ML-r²SCAN predicts that the InGaAs₂(001)–NbB₂ interface has a specific interfacial energy of 1.35 J/m^2. ML-r2SCAN with HSE06's shift predicts that amorphous Hf75La25 oxynitride with 52% N (remark: a learned potential made the glass; this method failed a lab check) has a predicted optical gap E_opt from Tauc extrapolation of 3.15 eV. ML-r2SCAN, quasi-harmonic to first order gives Lu₁₂TiO₂₀ in I23, #197 an average linear CTE at 300 K (r2SCAN) of 7.7 ×10⁻⁶ K⁻¹. ML-r2SCAN, from the Fermi surface predicts that Sc₃AsS₂ in Immm, #71 has a mean plasma energy ħω_p of 5.19 eV. ML-r²SCAN gives VB2 on InAlAs2(110) a specific interfacial energy of 1.74 J/m^2. ML-r²SCAN gives LaNi₄Sc in Cmmm, #65 a ΔH_f of -0.36 eV per atom. ML-r²SCAN gives V_Te⁰ in La₂Mg₂Te₅ in Pm, #6 (Te-rich chemical potentials) a defect formation energy of 2.74 eV. ML-r²SCAN predicts that the (111) surface of PtNi3 in Pm-3m has an adsorption energy of H₂O calculated with the r²SCAN functional of -0.50 eV.